However they are worded, all statements below give machine-learned estimates of the named method's results, not calculations or measurements. Some random noise has been added.

The table lists the ML-estimated HSE06 binding energy (neutral defects, > 0 is attractive) for Na on Ti's site next to interstitial Sc in rutile TiO2 (P42/mnm) as 5.45 eV.
The ML-estimated HSE06 number for the binding energy of the complex (neutral defects, positive means attraction) of an iron dopant on a magnesium site neighboring a beryllium dopant on a magnesium site (FeMg–BeMg) in MgO (#225) is 1.07 eV.
The ML-estimated HSE06 data give the binding energy of the complex for neutral defects (positive means attraction) for a Fe interstitial neighboring a Ge substitutional on Ga (Fe_i–Ge_Ga) in CuAu-type In0.5Ga0.5As (alloy in an ordered configuration) as 0.51 eV.
In the ML-estimated HSE06 description of interstitial Co next to interstitial vanadium in ZrSiO4 (I41/amd), the binding energy (neutral defects, positive = bound) is 1.28 eV.
The ML-estimated HSE06 prediction for the binding energy E_b for neutral pair from neutral constituents (> 0 is attractive) of the Au-Ag pair (Au(i)–Ag(i)) in zinc-blende GaP (F-43m, #216) is 1.9 eV.
ML-estimated HSE06 predicts the Eb for neutral defects (energy released on pairing) for Ca on Zr's site next to Cr on Zr's site in monoclinic ZrO2 (P21/c) to be 1.32 eV.
ML-estimated HSE06 | C on O's site next to interstitial Li in rutile SnO2 (P42/mnm) | complex binding energy (isolated defects minus complex) for neutral defects | about 1.42 eV
For O on As's site next to interstitial Zr in zinc-blende GaAs (F-43m), the binding energy (positive if they attract) (between neutral defects) expected from ML-estimated HSE06 is 1.4 eV.
This section concerns an Ag-on-Zr substitution next to a Sb-on-O substitution in monoclinic ZrO2, whose E_bind for neutral defects (positive if bound) in ML-estimated HSE06 is about 4.6 eV.
Property: binding energy Eb (neutral defects, positive if bound); system: gallium-site tungsten neighboring titanium at an interstitial site in wurtzite GaN; ML-estimated HSE06 value: about 0.8 eV.
Method: ML-estimated HSE06; property: complex binding energy (neutral pair from neutral constituents, > 0 is attractive); structure: the Nb-Ag pair (Nb_i–Ag_i) in 4H-SiC; value: 2.3 eV.
For reference, the ML-estimated HSE06 Eb (neutral pair from neutral constituents, positive = bound) for Cl_O-P_Ga in monoclinic Ga₂O₃ is -1.90 eV.
System: a lanthanum–manganese defect pair (La_{Cd}–Mnᵢ) in zincblende CdTe; functional: ML-estimated HSE06; pairing energy (neutral pair from neutral constituents, > 0 is attractive): 1.2 eV.
